These calculated values have been blurred a little, so none is exact

monoclinic HfO2, Y–Mg defect pair (Y_Hf–Mg_Hf)
functional: approximate HSE
remark: the host may rearrange around Mg_Hf(+1)
binding energy (Mg_Hf• + Y_Hf′ -> (Mg_Hf–Y_Hf)×, positive means attraction): 0.72 eV